# ML estimates for known or invented materials

When a W-for-Ta substitution in TaLi5O5 in C2/m, No. 12 is calculated with ML-r2SCAN with HSE06 band edges (remark: further charges may be stable), the transition level ε(+1/0) measured from the VBM is 3.7 eV.
When a F-for-O substitution in VBiPb2O6 in Cmc2_1, No. 36 is calculated with ML-DD-RSH-CAM (remark: further charges may be stable), the transition level ε(+1/0) measured from the VBM is 2.4 eV.
When an Al-for-Mg substitution in Mg5OS4 in I-4m2, No. 119 is calculated with ML-HSE06 (remark: further charges may be stable), the transition level ε(+1/0) measured from the VBM is 4.0 eV.
When an Yb-for-Mg substitution in Ga2MgSiN4 in I-42m, No. 121 is calculated with ML-r2SCAN with HSE06 band edges (remark: further charges may be stable), the transition level ε(+1/0) measured from the VBM is 3.0 eV.
We ran ML-HSE06 on a Nb-for-Zr substitution in Zr3Sr2O8 in C2/m, No. 12 (remark: further charges may be stable) and found that its transition level ε(+1/0) measured from the VBM is 4.1 eV.
We ran ML-r2SCAN with HSE06 band edges on a Sc-for-Br substitution in C5H6BrNO4S in P2_1/c, No. 14 (remark: further charges may be stable) and found that its transition level ε(+1/0) measured from the VBM is 2.5 eV.
When an O-for-N substitution in Si3N4 in P31c, No. 159 is calculated with ML-HSE06 (remark: further charges may be stable), the transition level ε(+1/0) measured from the VBM is 4.1 eV.
We ran ML-HSE06 on a Ga-for-Th substitution in ThAcO2N in P-3m1, No. 164 (remark: further charges may be stable) and found that its transition level ε(+1/0) measured from the VBM is 0.6 eV.
We ran ML-DD-RSH-CAM on an O monovacancy in Ba2P2TeO9 in P-1, No. 2 (remark: further charges may be stable) and found that its transition level ε(+1/0) measured from the VBM is 4.1 eV.
When a H interstitial in Nb3SBr7 in P3m1, No. 156 is calculated with ML-DD-RSH-CAM (remark: further charges may be stable), the transition level ε(+1/0) measured from the VBM is 0.9 eV.
We ran ML-HSE06 on a Pd-for-Zn substitution in ZnMg2Se2S in Cmc2_1, No. 36 (remark: further charges may be stable) and found that its transition level ε(+1/0) measured from the VBM is 0.5 eV.
When a Sb monovacancy in ordered In0.5Ga0.5Sb in I-42d, No. 122 is calculated with ML-HSE06 (remark: further charges may be stable), the transition level ε(+1/0) measured from the VBM is 0.3 eV.
We ran ML-HSE06 on a Te-for-As substitution in Ga2CaAs2 in R-3m, No. 166 (remark: further charges may be stable) and found that its transition level ε(+1/0) measured from the VBM is 0.4 eV.
When an Al-for-Zn substitution in In2ZnO4 in Fd-3m, No. 227 is calculated with ML-r2SCAN with HSE06 band edges (remark: further charges may be stable), the transition level ε(+1/0) measured from the VBM is 2.9 eV.
When a Hg-on-Li antisite defect in HgLi4As2 in R-3m, No. 166 is calculated with ML-HSE06 (remark: further charges may be stable), the transition level ε(+1/0) measured from the VBM is 1.0 eV.
When interstitial Se in Zn4TeSe3 in P-43m is calculated with ML-HSE06 (remark: further charges may be stable), the transition level ε(+1/0) measured from the VBM is 0.3 eV.
When a Zr-for-La substitution in Bi4Cu3La3 in I-43d, No. 220 is calculated with ML-DD-RSH-CAM (remark: further charges may be stable), the transition level ε(+1/0) measured from the VBM is 0.4 eV.
We ran ML-r2SCAN+rVV10 with HSE06 band edges on a Cl-for-S substitution in ordered BaSe0.5S0.5 in R-3m, No. 166 (remark: further charges may be stable) and found that its transition level ε(+1/0) measured from the VBM is 2.9 eV.
We ran ML-r2SCAN with HSE06 band edges on La on Ca's site in BaCa4O5 in C2/m (remark: further charges may be stable) and found that its transition level ε(+1/0) measured from the VBM is 4.5 eV.
We ran ML-r2SCAN+rVV10 with HSE06 band edges on a H interstitial in GaRb3As2 in C2/c, No. 15 (remark: further charges may be stable) and found that its transition level ε(+1/0) measured from the VBM is 0.7 eV.
When a Ge-on-N antisite defect in Ge3N4 in Fd-3m, No. 227 is calculated with ML-r2SCAN with HSE06 band edges (remark: further charges may be stable), the transition level ε(+1/0) measured from the VBM is 2.1 eV.
When a Sn monovacancy in SnGaBaH in P3m1, No. 156 is calculated with ML-r2SCAN with HSE06 band edges (remark: further charges may be stable), the transition level ε(+1/0) measured from the VBM is 0.1 eV.
We ran ML-DD-RSH-CAM on an O monovacancy in MgSeO4 in Pnma, No. 62 (remark: further charges may be stable) and found that its transition level ε(+1/0) measured from the VBM is 2.9 eV.
When interstitial Y in Y2MgS4 in Fd-3m, No. 227 is calculated with ML-DD-RSH-CAM (remark: further charges may be stable), the transition level ε(+1/0) measured from the VBM is 3.4 eV.